| crystal | symmetry | case | method | remark | result |
|---|---|---|---|---|---|
| amorphous 57.5Bi2O3-42.5TiO2 (mol%) | - | - | ML-r2SCAN+rVV10 | a learned potential made the glass | E_form -1.94 eV per atom |
| Fr2NbSeBr5 | I4mm | - | ML-r2SCAN+rVV10 | - | mh* 1.78 m0 |
| P8O | P4_2/mnm | - | ML-r2SCAN, quasi-harmonic to first order | - | r²SCAN orientation-averaged coefficient of linear thermal expansion at 300 K 9.7 10⁻⁶/K |
| Sc3Ti12Rh | P4/mmm | neutral Ti vacancy, Ti-rich | ML-r²SCAN | - | defect formation energy 1.35 eV |
| SbCuOS | P1 | - | ML-r²SCAN | without LO-TO splitting | highest phonon wavenumber at q = 0 (without LO–TO splitting) 590 cm⁻¹ |
| amorphous 53.2ZrO2-25.5HfO2-14.9TiO2-6.4La2O3 (mol%) | - | - | ML-r²SCAN | a learned potential made the glass | static relative permittivity εr 23.2 |
| CdCa4Te5 | I-4 | - | ML-r2SCAN+rVV10, quasi-harmonic to first order | - | r²SCAN orientation-averaged coefficient of linear thermal expansion at 300 K 4.6 10⁻⁶/K |
| TaB (001) [Cmcm]/Ca2Ta2O7 (100) [Fd-3m] junction | - | - | ML-r2SCAN+rVV10 | this method failed a lab check | work of separation 2.01 J/m^2 |
| KAgMnF4 | P1 | - | ML-r²SCAN | - | CBM effective mass 0.60 m0 |
| CaMg(O2)2 | C2 | - | ML-r²SCAN | - | CBM effective mass 1.76 m0 |
| LiTa2N3 | P6_3/mcm | neutral missing nitrogen atom, N-rich conditions | ML-r²SCAN | - | defect formation energy 3.26 eV |
| LaSbTe3 | Pnma | (001) surface, from the bulk band edges | ML-HSE | - | ionization energy 5.05 eV |
| Bi3Te3Cl2O9F | P2_12_12_1 | - | ML-r²SCAN | without LO-TO splitting | highest phonon wavenumber at q = 0 (without LO–TO splitting) 773 cm⁻¹ |
| C4H6ClN3O4 | P2_1/c | carriers: electrons | ML-HSE06 with spin-orbit coupling where it matters, over all directions | - | CBM effective mass 5.2 m0 |
| amorphous 60SrO-40SiO2 (mol%) | - | - | ML-HSE | a learned potential made the glass | estimated band gap including tail states 5.03 eV |
| Y5RuIr2 | Pbam | (210) surface | ML-r²SCAN | - | work function 3.22 eV |